| Compound | Symmetry | Theory | Surface energy [J/m²] |
|---|---|---|---|
| Sr4P2Se(221) surface | P-1, triclinic | ML-r²SCAN+rVV10 | 0.67 |
| Cr4GaC2As(0001) surface | P-6m2, hexagonal | ML-r²SCAN | 1.53 |
| ScNbSi(10-10) surface | P-62m, hexagonal | ML-r²SCAN | 1.94 |
| (PO2)NbF6(201) surface | Cmmm, orthorhombic | ML-r²SCAN+rVV10 | 0.14 |